Estimated by a model fitted to DFT

## zinc-blende SiGe in F-43m, complex of the F-on-Ge substitution and interstitial Fe at nearest-neighbour separation, an ordered alloy
surrogate HSE06 results
binding energy (positive if they attract) (Fermi level at the conduction band's bottom): 1.31 eV

## hafnon, HfSiO4, La on Si's site next to interstitial Na
surrogate HSE06 results
binding energy with the Fermi level at mid-gap: 0.78 eV

## w-AlN, nearest-neighbour configuration of an empty N lattice site and Cd occupying one Al site
ML-estimated HSE06 results
binding energy (attraction positive) for Cd_Al(-1) + v_N(0) → Cd_Al–v_N(-1): 1.4 eV

## zinc-blende GaAs, In on Ga's site next to Si on Ga's site
ML-estimated HSE06 results
binding energy with the Fermi level at the conduction band's bottom: 0.02 eV

## monoclinic ZrO2 in P21/c, interstitial Be next to interstitial Cu
ML-HSE06 results
fixed-charge binding energy for Be_i(+2) + Cu_i(+2) → Be_i–Cu_i(+4): -0.57 eV

## cubic In2O3, nearest-neighbor pair of a K_i interstitial and a Zr atom occupying an In site
ML-estimated HSE06 results
neutral complex dissociation energy: -0.3 eV

## β-Si3N4, interstitial Li beside a Sr atom occupying a Si site
ML-HSE06 results
binding energy in the neutral charge state: 5.02 eV

## theta-Al2O3 in C2/m, As_O-In_Al pair
ML-predicted HSE06 results
fixed-charge binding energy (q = +2): 0.34 eV

## hexagonal GaN, Cr_i-Ga_i complex
ML-estimated HSE06 results
equilibrium binding energy at the conduction band's bottom: 1.54 eV

## α-quartz SiO2, Zr on Si's site next to interstitial N
surrogate HSE06 results
neutral binding energy: 0.42 eV

## bulk hexagonal BN, complex of a Mo atom occupying a B site and Ti on the B site
estimated HSE06 results
binding energy with the Fermi level at the valence band's top: -1.57 eV

## monoclinic HfO2 in P21/c, complex of the B_Hf substitutional defect and S on the O sublattice at nearest-neighbour separation
ML-HSE06 results
binding energy (attraction positive) for B_Hf(-1) + S_O(+2) → B_Hf–S_O(+1): 3.08 eV

## α-quartz GeO2 in P3121, Si on Ge's site next to interstitial vanadium (V, which isn't a vacancy)
estimated HSE06 results
binding energy E_b ((Si_Ge-vanadiumᵢ)[1−] formed from Si_Ge[0] + vanadiumᵢ[1−], positive means attraction): 0.31 eV

## diamond cubic Si, first-neighbour pair formed by an extra Ni atom between lattice sites and the Pt-on-Si substitution
ML-estimated HSE06 results
binding energy when E_F lies at the valence band's top: 0.34 eV

## diamond-cubic Ge in Fd-3m, complex of N substituting for Ge and a Cl atom at an interstitial site
surrogate HSE06 results
binding energy (positive if they attract) (Fermi level at the conduction band's bottom): 1.8 eV

## zinc-blende InP, nearest-neighbor pair of a vacant In site and a Ge atom occupying an In site
ML-estimated HSE06 results
binding energy of the neutral pair: 1.23 eV

## molybdenite (MoS2) in P63/mmc, Ga_Mo-V_Mo pair
ML-estimated HSE06 results
complex binding energy for total charge -3: 0.47 eV

## fluorite CaF2, complex of a single Cu interstitial and the F vacancy at nearest-neighbour separation
estimated HSE06 results
neutral binding energy: 2.21 eV

## monoclinic Ga2O3, vacant Ga site next to substitutional Li on the Ga site
ML-estimated HSE06 results
binding energy (positive if they attract) (Fermi level at mid-gap): -0.05 eV

## zinc-blende AlAs, sulfur at an arsenic site paired with tellurium substituting for arsenic
ML-predicted HSE06 results
neutral binding energy: 0.03 eV

## ZnTe in F-43m, one O atom in an interstitial position and Cl occupying one Te site on neighbouring sites
surrogate HSE06 results
fixed-charge binding energy for Cl_Te(+1) + O_i(0) → Cl_Te–O_i(+1): 0.49 eV

## cubic Y2O3, phosphorus substituting for yttrium beside a boron atom occupying an yttrium site
ML-predicted HSE06 results
binding energy (Fermi level at mid-gap): 1.07 eV

## C in Fd-3m, S on C's site next to interstitial Cu
ML-predicted HSE06 results
complex binding energy for total charge +2: -0.42 eV

## Si2N2O in Cmc21, first-neighbour pair formed by the Mg-on-Si substitution and O substituting for N
ML-HSE06 results
fixed-charge binding energy for Mg_Si(0) + O_N(+1) → Mg_Si–O_N(+1): 1.55 eV